Estimates for ideal, clean interfaces

surrogate r2SCAN+rVV10 run on BiTaO4(010) covered by CuAu(001) (remark: this method failed a lab check: work of separation) finished: work of separation = 1.16 J/m²
surrogate r2SCAN+rVV10 run on Fm-3m Rb2O(110) on R-3m AgScO2(01-12) finished: work of separation = 1 J/m²
surrogate r2SCAN+rVV10 run on F-43m BP(110) on P-3m1 Mg3Sb2(0001) finished: work of separation = 0.86 J/m²
surrogate r2SCAN+rVV10 run on MgTe(11-20) covered by Ti5Si3(10-11) (remark: this method failed a lab check: work of separation) finished: work of separation = 1.39 J/m²
surrogate r2SCAN+rVV10 run on AgMg(110) on Ti5Si3(10−10) (remark: this method has passed no lab check, and failed one on pairs that react) finished: work of separation = 2.21 J/m²
surrogate r2SCAN+rVV10 run on Nd2O2Se(0001) covered by hexagonal GaN(10-10) finished: work of separation = 1.34 J/m²
surrogate r2SCAN+rVV10 run on MoP(10-11) covered by AuZn(110) finished: work of separation = 2.69 J/m²
surrogate r2SCAN+rVV10 run on P-3m1 MgO2H2(0001) on Immm Na2PtO2(011) finished: work of separation = 0.89 J/m²
surrogate r2SCAN+rVV10 run on TaO2(101) covered by LiTl(111) finished: work of separation = 1.28 J/m²
surrogate r2SCAN+rVV10 run on RbLuSe2(10-14) covered by Sc5Ge3(10-11) (remark: this method failed a lab check: work of separation) finished: work of separation = 0.97 J/m²
surrogate r2SCAN+rVV10 run on Re(0001) covered by Nb2C(100) finished: work of separation = 3.88 J/m²
surrogate r2SCAN+rVV10 run on SnO2(100) covered by RbNdO2(0001) finished: work of separation = 0.69 J/m²